formula	space group	case	functional	work function Φ [eV]
Ca2 Pd1 Pt1	P4/mmm	(001) facet	ML-r²SCAN	3.57